Learned estimates of DFT results for known or invented materials (not calculations)

Calculations on amorphous Sc76Hf24 oxynitride with 77% N with ML-r2SCAN with HSE06's shift (remark: a learned potential made the glass; this method failed a lab check) yield a predicted Tauc gap of 2.9 eV. With ML-r2SCAN with HSE06's shift, we obtain for non-crystalline Si-Hf-O (cation ratio Si:Hf = 50:50) (remark: a learned potential made the glass; this method failed a lab check) a predicted Tauc gap of 6.0 eV. Calculations on non-crystalline Se-Si-Sb-Ge (30 at.% Si, 13 at.% Sb and 12 at.% Ge, balance Se) with ML-r2SCAN with HSE06's shift (remark: a learned potential made the glass; this method failed a lab check) yield a predicted Tauc gap of 1.2 eV. Calculations on non-crystalline lanthanum germanium tin oxide (La0.35Ge0.33Sn0.32O1.825) with ML-r2SCAN with HSE06's shift (remark: a learned potential made the glass; this method failed a lab check) yield a predicted Tauc gap of 3.9 eV. With ML-r2SCAN with HSE06's shift, we obtain for non-crystalline S-Se-Sb (38 at.% Se and 5 at.% Sb, balance S) (remark: a learned potential made the glass; this method failed a lab check) a predicted Tauc gap of 1.8 eV. Calculations on non-crystalline SiLaMgON (20 at.% Si, 14.8 at.% La, 8.7 at.% Mg, 28.3 at.% O and 28.3 at.% N) with ML-r2SCAN with HSE06's shift (remark: a learned potential made the glass; this method failed a lab check) yield a predicted Tauc gap of 4.0 eV. With ML-r2SCAN with HSE06's shift, we obtain for non-crystalline Ag-Te-In (32 at.% Te and 9 at.% In, balance Ag) (remark: a learned potential made the glass; this method failed a lab check) a predicted Tauc gap of 1.1 eV. With ML-r2SCAN with HSE06's shift, we obtain for non-crystalline Ge-Sb-Se (28 at.% Sb and 26 at.% Se, balance Ge) (remark: a learned potential made the glass; this method failed a lab check) a predicted Tauc gap of 0.3 eV. Calculations on amorphous Te53Bi40Ti7 oxide with ML-r2SCAN with HSE06's shift (remark: a learned potential made the glass; this method failed a lab check) yield a predicted Tauc gap of 3.5 eV. Calculations on non-crystalline hafnium titanium yttrium oxide (Hf0.7Ti0.19Y0.11O1.945) with ML-r2SCAN with HSE06's shift (remark: a learned potential made the glass; this method failed a lab check) yield a predicted Tauc gap of 4.4 eV. Calculations on non-crystalline tin aluminum indium zirconium oxide (Sn0.58Al0.19In0.17Zr0.06O1.82) with ML-r2SCAN with HSE06's shift (remark: a learned potential made the glass; this method failed a lab check) yield a predicted Tauc gap of 2.7 eV. Calculations on amorphous Ba35La34Pt31 oxynitride with 50% N with ML-r2SCAN with HSE06's shift (remark: a learned potential made the glass; this method failed a lab check) yield a predicted Tauc gap of 2.7 eV.